compound  theory  remark  electron barrier [eV]
Nb$_3$Pb deposited on α-Ga$_2$O$_3$ (0001)  ML-r2SCAN with HSE06 band edges  this method failed a lab check  0.73
OsO$_2$ deposited on InGaP$_2$ (001)  ML-r2SCAN with HSE06 band edges  this method failed a lab check  0.84
Au$_5$Sn deposited on 4H-SiC (0001)  ML-r2SCAN with HSE06 band edges  this method failed a lab check  1.55
Ca$_5$Sb$_3$ deposited on AlN (0001)  ML-r2SCAN with HSE06 band edges  this method failed a lab check  1.70